{"formula": "monoclinic Rb₂CuAsO₄", "sg": "P2₁/m", "xc": "ML-hybrid DFT (HSE06)", "estimated band gap [eV]": 3.55}